Surrogate-model predictions for materials that may not exist (not calculations)

Within ML-r²SCAN+rVV10, the neutral point defect v_{Mn} in Mn6Al2As8O23 [Cmc2_1] (Mn-rich growth conditions) is found to have an E_f of 3.52 eV.
The (111) surface plane of YNiSi2 [Cmcm] was studied in ML-r2SCAN meta-GGA, where its electron work function equals 4.14 eV.
Within ML-HSE06 hybrid DFT, the point defect N_{i} in Sr2O(CN2) [R-3m] (remark: further charges may be stable) is found to have a charge-state transition level (+/0) referenced to the VBM of 1.46 eV.
Within ML-r²SCAN+rVV10 with HSE06 band edges, a rhombohedral MoS2(0001)/tetragonal CaO2(001) junction is found to have a valence band offset ΔE_v (positive if lower in CaO2) of 0.91 eV.
Within ML-r²SCAN+rVV10 with HSE06 band edges, a film of TiN(001) on orthorhombic perovskite-structured YAlO3(100) is found to have a barrier height Φ_Bn of 2.50 eV.
The (310) surface plane of Sr4V2P2O11 [C2] was studied in ML-r2SCAN meta-GGA, where its ionization energy equals 3.10 eV.
Within ML-r2SCAN meta-GGA, Nb3Fe3Ni12Ge19 [R3m] is found to have an electron-phonon resistivity at 300 K of 76 μΩ-cm.
a film of NiAl(110) on wurtzite-structured BeO(11−20) was studied in ML-r²SCAN+rVV10 with HSE06 band edges, where its barrier height Φ_Bn equals 4.97 eV.
The point defect v_{O} in lanthanum(III) molybdate [Pbcn] was studied in ML-r²SCAN with HSE06 band edges (remark: further charges may be stable), where its charge-state transition level (0/-) referenced to the VBM equals 5.28 eV.
Within ML-HSE06 hybrid DFT, glassy strontium silicon tantalum oxynitride (Si/(Sr+Si+Ta) = 0.35, Ta/(Sr+Si+Ta) = 0.25, N/(N+O) = 0.37) (remark: a learned potential made the glass) is found to have a predicted band gap (tail states included) of 3.70 eV.
Er5VPt2 [P-4m2] was studied in ML-r2SCAN meta-GGA, where its formation enthalpy equals -0.71 eV atom⁻¹.
Within ML-HSE06 hybrid DFT, Mg4InGa7S16 [P1] is found to have a predicted bandgap of 3.37 eV.